Crystal	Space group	System	Method	Remark	Result
As2Te2S	R-3m	Cr on As's site	an ML model of the study of a defect (r2SCAN+rVV10, against HSE06's band edges)	further charges may be stable	defect formation energy for a midgap Fermi level, minimized over the allowed atomic chemical potentials 0.3 eV
B<sub>2</sub>AsP	Pna2<sub>1</sub>, #33	interstitial H (H<sub>i</sub>)	an ML model of the study of a defect (r2SCAN+rVV10, against HSE06's band edges)	further charges may be stable	defect formation energy for a midgap Fermi level, minimized over the allowed atomic chemical potentials 2.9 eV
BaTiO3	R3m	Pt on Ba's site, in the growth that favours it most	ML-r2SCAN with HSE06 band edges	further charges may be stable	midgap formation energy 2.4 eV
PdGa2S4	P2/c	Ga on Pd's site, in the growth that favours it most	ML-r2SCAN+rVV10 with HSE06 band edges	further charges may be stable	midgap formation energy 1.1 eV
KCl·H<sub>2</sub>O	Cmcm, #63	interstitial Cl (Cl<sub>i</sub>), in the growth that favours it most	ML-r2SCAN with HSE06 band edges	further charges may be stable	midgap formation energy 1.8 eV
LuTiZnSn<sub>3</sub>O<sub>12</sub>	P-1, #2	O vacancy defect (Vac<sub>O</sub>), in the growth that favours it most	ML-r2SCAN with HSE06 band edges	further charges may be stable	midgap formation energy 0.6 eV
Ca3PbS4	I-43m	P on S's site	an ML model of the study of a defect (r2SCAN, against HSE06's band edges, with one trapped carrier's self-interaction removed)	further charges may be stable	defect formation energy for a midgap Fermi level, minimized over the allowed atomic chemical potentials 0.7 eV
GeNb<sub>2</sub>O<sub>6</sub>	Cc, #9	N substitutional on O (N<sub>O</sub>)	an ML model of the study of a defect (r2SCAN, against HSE06's band edges, with one trapped carrier's self-interaction removed)	further charges may be stable	defect formation energy for a midgap Fermi level, minimized over the allowed atomic chemical potentials 2.0 eV
yttrium pyrogermanate	Fd-3m, #227	Cl substitutional on O (Cl<sub>O</sub>), in the growth that favours it most	ML-r2SCAN with HSE06 band edges	further charges may be stable	midgap formation energy 2.5 eV
Zn2Si2As3P	C2	Hf on P's site, in the growth that favours it most	ML-r2SCAN with HSE06 band edges	further charges may be stable	midgap formation energy 3.3 eV
KCa<sub>4</sub>(BO<sub>3</sub>)<sub>3</sub>	Ama2, #40	Ba substitutional on K (Ba<sub>K</sub>), in the growth that favours it most	ML-r2SCAN with HSE06 band edges	further charges may be stable	midgap formation energy -0.3 eV
CdHgS<sub>2</sub>	Pmc2<sub>1</sub>, #26	Hg vacancy defect (Vac<sub>Hg</sub>), in the growth that favours it most	ML-r2SCAN with HSE06 band edges	further charges may be stable	midgap formation energy 1.8 eV
Ca3MgS4	Cmmm	Ca vacancy, in the growth that favours it most	ML-r2SCAN with HSE06 band edges	further charges may be stable	midgap formation energy 0.5 eV
C<sub>3</sub>H<sub>4</sub>N<sub>6</sub>O<sub>2</sub>	P2<sub>1</sub>/c, #14	C vacancy defect (Vac<sub>C</sub>), in the growth that favours it most	ML-r2SCAN with HSE06 band edges	further charges may be stable	midgap formation energy 0.9 eV
BiAlSiO<sub>5</sub>	P2<sub>1</sub>/c, #14	Mg substitutional on Al (Mg<sub>Al</sub>)	an ML model of the study of a defect (r2SCAN, against HSE06's band edges, with one trapped carrier's self-interaction removed)	further charges may be stable	defect formation energy for a midgap Fermi level, minimized over the allowed atomic chemical potentials 0.1 eV
gittinsite (CaZrSi<sub>2</sub>O<sub>7</sub>)	-	Ga substitutional on O (Ga<sub>O</sub>), in the growth that favours it most	ML-r2SCAN with HSE06 band edges	further charges may be stable	midgap formation energy 3.3 eV
HgCd<sub>3</sub>S<sub>4</sub>	P-43m, #215	interstitial Ni (Ni<sub>i</sub>)	an ML model of the study of a defect (r2SCAN+rVV10, against HSE06's band edges)	further charges may be stable	defect formation energy for a midgap Fermi level, minimized over the allowed atomic chemical potentials 1.3 eV
MnP2Se	Pbca	interstitial Cl, in the growth that favours it most	ML-r2SCAN+rVV10 with HSE06 band edges	further charges may be stable	midgap formation energy 2.2 eV
HgBeSe<sub>2</sub>	I-42d, #122	F substitutional on Se (F<sub>Se</sub>), in the growth that favours it most	ML-r2SCAN with HSE06 band edges	further charges may be stable	midgap formation energy 1.5 eV
MgSn(PO<sub>4</sub>)<sub>2</sub>	C2/m, #12	O vacancy defect (Vac<sub>O</sub>), in the growth that favours it most	ML-r2SCAN with HSE06 band edges	further charges may be stable	midgap formation energy 1.7 eV
CuCaO<sub>3</sub>	P-62c, #190	Cu vacancy defect (Vac<sub>Cu</sub>), in the growth that favours it most	ML-r2SCAN with HSE06 band edges	further charges may be stable	midgap formation energy 2.4 eV
ZrO2	Pbca	N on O's site, in the growth that favours it most	ML-r2SCAN with HSE06 band edges	further charges may be stable	midgap formation energy 1.6 eV
Ga2Ti2O7	P21/c	N on O's site, in the growth that favours it most	ML-r2SCAN with HSE06 band edges	further charges may be stable	midgap formation energy 2.6 eV
Zn<sub>2</sub>TeSe	P3m1, #156	F substitutional on Te (F<sub>Te</sub>), in the growth that favours it most	ML-r2SCAN+rVV10 with HSE06 band edges	further charges may be stable	midgap formation energy 1.1 eV
Ag<sub>2</sub>Al<sub>2</sub>SeS<sub>3</sub>	C2, #5	I substitutional on Al (I<sub>Al</sub>), in the growth that favours it most	ML-r2SCAN with HSE06 band edges	further charges may be stable	midgap formation energy 3.1 eV
LiGeBO<sub>4</sub>	I-4, #82	Zn substitutional on Ge (Zn<sub>Ge</sub>), in the growth that favours it most	ML-r2SCAN with HSE06 band edges	further charges may be stable	midgap formation energy 2.3 eV
Mg2GaSbN4	Pmn21	interstitial H, in the growth that favours it most	ML-r2SCAN with HSE06 band edges	further charges may be stable	midgap formation energy 0.6 eV
monoclinic Mg2Rb3Se6U	C2/m	Se vacancy defect (v_Se), in the growth that favours it most	ML-r2SCAN with HSE06 band edges	further charges may be stable	midgap formation energy 0.8 eV
Sr3Cr2O9	C2/c	Cr vacancy, in the growth that favours it most	ML-r2SCAN with HSE06 band edges	further charges may be stable	midgap formation energy 4.5 eV
CdZn4Te4Se	Imm2	Se on Te's site, in the growth that favours it most	ML-r2SCAN+rVV10 with HSE06 band edges	further charges may be stable	midgap formation energy 0.0 eV
RbScAl<sub>4</sub>CTeSe<sub>5</sub>	Cm, #8	Ir substitutional on C (Ir<sub>C</sub>)	an ML model of the study of a defect (r2SCAN+rVV10, against HSE06's band edges)	further charges may be stable	defect formation energy for a midgap Fermi level, minimized over the allowed atomic chemical potentials 1.8 eV
Cd<sub>2</sub>Ti<sub>3</sub>O<sub>8</sub>	P4<sub>3</sub>32, #212	Li substitutional on Cd (Li<sub>Cd</sub>), in the growth that favours it most	ML-r2SCAN with HSE06 band edges	further charges may be stable	midgap formation energy 0.6 eV